Task: estimate the ML-r²SCAN result for Mg3Zn2Re5Rh10 (space group Pban).
Answer: permittivity at 633 nm (ε2) 33.8

Task: estimate the ML-r²SCAN result for Mo<sub>5</sub>O<sub>2</sub>S<sub>8</sub> (space group Cmcm) (at 300 K).
Answer: four phonon percent of heat carrying phonons scattering 3.59